# Values estimated by a neural network (not calculations)

[ML-r2SCAN] monoclinic Sc2Al2Mo3Au5 (C2/m): interband ε2 (0.75 eV) = 35.9
[ML-r2SCAN] Sr3CaSn4 (P-6m2): Young's modulus = 56 GPa